Machine-learning estimates, not calculations

ML-DFT-r2SCAN predicts that Te migration by the vacancy mechanism in In2O3 (space group Ia-3) (bixbyite, on O's site, paired with a vacancy of O, charge +2) has a migration barrier of 2.67 eV.
surrogate DFT-r2SCAN gives vanadium interstitial migration in tetragonal zirconium(IV) oxide (2+ charge state) a migration barrier of 2.53 eV.
ML-estimated DFT-HSE06 gives vanadium in an interstitial position paired with a substitutional Fe impurity at the Ga site in gallium mononitride (remark: shallow levels aren't counted) an ε(+1/0) − E$_{v}$ of 2.37 eV.
ML-DFT-HSE06 gives a vacancy–N defect pair (V$_{O}$–N$_{O}$) in baddeleyite-type hafnium(IV) oxide (remark: shallow levels aren't counted) an E$_{c}$ − ε(+7/+6) of 5.48 eV.
surrogate DFT-HSE06 gives a Fe–Fe defect pair (Fe$_{i}$–Fe$_{i}$) in elemental silicon a pair binding energy for neutral pair from neutral constituents (positive = bound) of 0.35 eV.
ML-predicted DFT-HSE06 predicts that a substitutional vanadium impurity at the Si site paired with a substitutional Al impurity at the C site in 4H-carborundum (space group P6$_{3}$mc) (remark: shallow levels aren't counted) has an ε(+3/+2) − E$_{v}$ of 0 eV.
ML-predicted DFT-HSE06 gives La on Al's site next to Ti on Al's site in θ-Al2O3 (space group C2/m) (remark: shallow levels aren't counted) an E$_{c}$ − ε(+2/+1) of 6.36 eV.
surrogate DFT-HSE06 predicts that a F–Al defect pair (F$_{P}$–Al$_{Ga}$) in gallium monophosphide has a pair binding energy for Al$_{Ga}^{0}$ + F$_{P}^{-2}$ ⇌ (Al$_{Ga}$-F$_{P}$)$^{-2}$ (positive = bound) of 0.59 eV.
surrogate DFT-HSE06 predicts that a W–N defect pair (W$_{Al}$–N$_{O}$) in rhombohedral perovskite lanthanum aluminium oxide has a pair binding energy for N$_{O}^{-1}$ + W$_{Al}^{+1}$ ⇌ (N$_{O}$-W$_{Al}$)$^{0}$ (positive = bound) of 0.6 eV.
ML-predicted DFT-HSE06 predicts that a Zr–I defect pair (Zr$_{Y}$–I$_{O}$) in cubic yttrium sesquioxide (remark: shallow levels aren't counted) has an ε(+4/+3) − E$_{v}$ of 0.28 eV.
ML-DFT-HSE06 gives a vacancy–Sc defect pair (V$_{In}$–Sc$_{In}$) in indium gallium zinc oxide (space group P2/m) (alloy in an ordered configuration) (remark: shallow levels aren't counted) an ε(−2/−3) − E$_{v}$ of 1.55 eV.
ML-predicted DFT-r2SCAN predicts that Ge migration by the vacancy mechanism in CaF2 (space group Fm-3m) (fluorite-type, on Ca's site, paired with a vacancy of Ca, charge -2) has a migration barrier of 1.75 eV.
estimated DFT-HSE06 gives a K–W defect pair (K$_{i}$–W$_{Hf}$) in ordered Hf$_{0.5}$Zr$_{0.5}$O$_{2}$ (space group Pc) (alloy in an ordered configuration) a pair binding energy for W$_{Hf}^{-4}$ + K$_{i}^{+1}$ ⇌ (W$_{Hf}$-K$_{i}$)$^{-3}$ (positive = bound) of 1.37 eV.
ML-estimated DFT-r2SCAN predicts that Co migration by the vacancy mechanism in C (space group Fd-3m) (diamond-cubic, on C's site, paired with a vacancy of C, charge +2) has a migration barrier of 7.14 eV.
estimated DFT-r2SCAN gives Re migration by the interstitial mechanism in SiO2 (space group P3221) (α-quartz, charge +1) a migration barrier of 1.53 eV.
estimated DFT-r2SCAN gives migration of the Fe$_{Ga}$–V$_{Ga}$ pair in gallium monoarsenide (4- charge state) a migration barrier of 2 eV.
ML-DFT-r2SCAN predicts that P interstitial migration in bulk 2H-moly disulfide (1+ charge state) has a migration barrier of 1.1 eV.
estimated DFT-HSE06 gives a Sr–Se defect pair (Sr$_{La}$–Se$_{O}$) in A-lanthanum sesquioxide a pair binding energy for Se$_{O}^{+2}$ + Sr$_{La}^{-1}$ ⇌ (Se$_{O}$-Sr$_{La}$)$^{+1}$ (positive = bound) of 0.62 eV.
ML-estimated DFT-HSE06 gives a vacancy–Si defect pair (V$_{Sn}$–Si$_{Sn}$) in romarchite (tin(II) oxide) (remark: shallow levels aren't counted) an ε(0/−1) − E$_{v}$ of 0.1 eV.
surrogate DFT-HSE06 predicts that Ag on Zn's site next to O on S's site in zinc-blende ZnS (space group F-43m) (remark: shallow levels aren't counted) has an ε(+1/0) − E$_{v}$ of 0.12 eV.
ML-estimated DFT-r2SCAN predicts that Ti interstitial migration in zircon-type hafnium(IV) silicate (neutral charge state) has a migration barrier of 0.46 eV.
estimated DFT-r2SCAN predicts that migration of the La$_{B}$–V$_{B}$ pair in zinc-blende boron nitride (3- charge state) has a migration barrier of 3.98 eV.
estimated DFT-r2SCAN predicts that Cu interstitial migration in magnesium monoxide (2+ charge state) has a migration barrier of 0.78 eV.
ML-predicted DFT-HSE06 gives Hf on Zr's site next to Ta on Zr's site in ZrSiO4 (space group I41/amd) (remark: shallow levels aren't counted) an ε(0/−1) − E$_{v}$ of 5.73 eV.